Task: estimate the ML-r2SCAN meta-GGA result for the PdSn/GaN (0001) metal-semiconductor junction.
Answer: interfacial energy σ 1.66 J/m²

Q: What does ML-r2SCAN meta-GGA give for the Ta/AlGaAs₂ (001) metal-semiconductor junction?
A: The interfacial energy σ is 0.53 J/m².